About these data: all values are estimated by a machine-learned model of the named method and are neither calculated nor measured. Some random noise has been added.

Question: For a film of Li(110) on Ta2C(0001) with N at a dose of 3.7e14 cm^-2 at the interface (remark: not checked against measurements), what is the work of separation after relaxation in estimated r2SCAN? Answer: about 2.6 J/m².
When an interface between IrGe (MnP type) and SiGe(110) containing substitutional Se on the Si site (remark: an idealized interface) is treated with estimated r2SCAN, the interfacial segregation energy (energy at the preferred interface site, taking the semiconductor interior as zero) is -2.03 eV.
Using estimated r2SCAN, we find that the best-site segregation energy for an extra Cr atom between lattice sites placed at the Er5Si3-on-Si(100) interface (remark: an idealized interface) is -1.85 eV.
For a system consisting of W at an interstitial site at the interface between Mg and Si(100) (remark: an idealized interface), the estimated r2SCAN segregation energy (minimum dopant energy over interface sites minus its energy within the semiconductor) is -1.67 eV.
Evaluating the segregation energy per dopant atom for N at an interstitial site at the interface of Ta2Si on Si(100) (remark: an idealized interface) with estimated r2SCAN gives -1.73 eV.
Q: What is the estimated r2SCAN segregation energy per dopant atom for substitutional N at the interface that Si(100) forms with PdGe (MnP type) (remark: an idealized interface)? A: -1.8 eV.
With estimated HSE06, the binding energy for neutral defects (energy released on pairing) for Ta on Ge's site next to Zr on Si's site in zinc-blende SiGe (F-43m, an ordered alloy) is 2.2 eV.
Evaluating the best-site segregation energy (interface minus semiconductor interior) for Be on the Si sublattice in the interfacial region of Ni2Ga3 (relaxed from COD 7221118)/Si(100) (remark: an idealized interface) with estimated r2SCAN gives -2.2 eV.
In the case of a vacant site bordered by three In in substitutional positions in Ge after capturing an interstitial Ni atom, the attachment energy (one extra neutral interstitial joining a neutral cluster, positive if bound) from estimated HSE06 is 1.36 eV.
With estimated r2SCAN, the interfacial work of separation (both surfaces relaxed, impurity retained by the one that binds it more strongly) for LiCl(110) coated with Pt(111), with 5.5 atoms of Cl per square nanometre at the boundary (remark: not checked against measurements) is 0.15 J/m².
Next is Nb(110) on corundum-structured Al2O3(11-20) with an amount of S equivalent to 1/3 ML trapped beneath the film (remark: not checked against measurements), where estimated r2SCAN puts the interfacial work of separation (both surfaces relaxed, impurity retained by the one that binds it more strongly) at 0.4 J/m².
Entry for the N_Si substitutional defect located at the Si(111)/Sr boundary (remark: an idealized interface): estimated r2SCAN best-site segregation energy (interface minus semiconductor interior) = -2.31 eV.
For reference, the estimated HSE06 binding energy of the complex (neutral defects, positive means attraction) for a nearest-neighbor Va_Si–W_Si pair in elemental silicon is 2.6 eV.
We report the estimated HSE06 binding energy (separated minus paired, all defects neutral) for an extra Zr atom on the monolayer with a single B adatom as its nearest neighbour in single-layer WSe2 as 3.5 eV.
For reference, the estimated r2SCAN best-site segregation energy (interface minus semiconductor interior) for the Be_Ge substitutional defect at the interface between ScGe and Ge(100) (remark: an idealized interface) is -1.6 eV.
Method: estimated r2SCAN; property: bulk-to-interface transfer energy (dopant energy at the best interface site minus that in the semiconductor); structure: P on the Si sublattice at the SiGe(110) face beneath a layer of TaSi2 (CrSi2 type) (remark: an idealized interface); value: about -0.9 eV.
Applied to the Pd_Si-Re_Si associate in zinc-blende Si0.5Ge0.5 (an ordered alloy), estimated HSE06 gives the binding energy (positive if they attract) (between neutral defects) as about 0.49 eV.
Method: estimated HSE06; property: interstitial trapping energy; structure: the Ti interstitial attached to a cluster of four N substituted next to a vacancy in α-Ge (remark: all defects neutral); value: about 2.8 eV.
